Note: every value here is a machine-learned estimate of the named method's result; none was calculated or measured. Some random noise has been added.

The bulk-to-interface transfer energy (dopant energy at the best interface site minus that in the semiconductor) that ML-predicted r2SCAN assigns to the ScPd3 (relaxed from COD 1523568)/Si (111) heterointerface hosting S on the Si sublattice (remark: an idealized interface) is about -2.1 eV.
Entry for Sb occupying one Si site at the interface between ZrAs and Si (111) (remark: an idealized interface): ML-predicted r2SCAN interfacial segregation energy = -0.5 eV.
For Li at an interstitial site in the interfacial region of Mo3Si (A15)/Si (110) (remark: an idealized interface), the segregation energy at the ML-predicted r2SCAN level of theory is about -0.6 eV.
For one Te atom in place of a host Si atom at the junction of ErGa2 and SiGe (001) (remark: an idealized interface), the segregation energy (minimum dopant energy over interface sites minus its energy within the semiconductor) expected from ML-predicted r2SCAN is about -1.9 eV.
Note that the ML-predicted r2SCAN interface segregation energy (referenced to the dopant inside the semiconductor, negative if the best interface site attracts it) for Ga0.7La0.3O1.5 on Si (001) with one Al atom in an interstitial position at the interface (remark: an idealized interface; a learned potential made the glass) is about -3.8 eV.
In ML-predicted r2SCAN, the segregation energy per atom (most stable interface position minus a position inside the semiconductor) associated with Hf at an interstitial site in the interfacial region of NbB2 (AlB2 type)/Si (110) (remark: an idealized interface) is -2.3 eV.
ML-predicted r2SCAN dopant segregation energy for an extra Ta atom between lattice sites at the plane of contact between Ta2Co and Si (001) (remark: an idealized interface): -2.71 eV.
Within the ML-predicted r2SCAN approximation, the interfacial dopant segregation energy for one vanadium atom in an interstitial position in the interfacial region of PtGa2/Ge (111) (remark: an idealized interface) takes the value about -3.3 eV.
In the ML-predicted r2SCAN description of the C_Si substitutional defect in the interfacial region of ScPt3/Si (001) (remark: an idealized interface), the interface segregation energy (referenced to the dopant inside the semiconductor, negative if the best interface site attracts it) is -0.8 eV.
For the Ir2Si (Co2Si type)/Si (111) interface with the P_Si substitutional defect (remark: an idealized interface), the segregation energy (energy change on moving the dopant from inside the semiconductor to its most stable interface site) expected from ML-predicted r2SCAN is -1.2 eV.
Within the ML-predicted r2SCAN approximation, the interfacial segregation energy (energy at the preferred interface site, taking the semiconductor interior as zero) for an interface between Pd and SiGe (110) containing B substituting for Si (remark: an idealized interface) takes the value -0.70 eV.
The dopant segregation energy for an interstitial N atom at the boundary between Si (001) and a film of GdSi2 (remark: an idealized interface), according to ML-predicted r2SCAN, is -3.3 eV.
The energy of segregation (dopant at the optimal interface site minus dopant in the semiconductor) for the F_i defect at an interface site in the ScNi2/Ge (110) stack (remark: an idealized interface), according to ML-predicted r2SCAN, is -2.0 eV.
Estimated segregation energy (final minus initial energy as the dopant leaves the semiconductor interior for the best interface site) for a single Ga atom replacing Si where ScPt3 (relaxed from COD 1523300) meets Si (001) (remark: an idealized interface) (ML-predicted r2SCAN): about -1.1 eV.
For a single vanadium interstitial where ZrPt3 meets Si (111) (remark: an idealized interface), we find the ML-predicted r2SCAN interfacial segregation energy (energy at the preferred interface site, taking the semiconductor interior as zero) to be -2.1 eV.
